Surrogate-model predictions

formula  functional  remark  work of separation [J/m²]
ThTe (110) (Pm$\bar{3}$m) grown on AgInSe$_{2}$ (101) (I$\bar{4}$2d)  estimated r2SCAN+rVV10  this method failed a lab check: work of separation  1.4
Pd$_{3}$Te$_{2}$ (110) (Cmcm) grown on Mn$_{2}$Au (001) (I4/mmm)  estimated r2SCAN+rVV10  -  2.7
P-3m1 NiTe2(0001) on Pbam Pb3O4(110)  estimated r2SCAN+rVV10  this method failed a lab check: work of separation  0.3
MgCl$_{2}$ (0001) (P$\bar{3}$m1) grown on KLaTe$_{2}$ (0001) (R$\bar{3}$m)  estimated r2SCAN+rVV10  -  0.1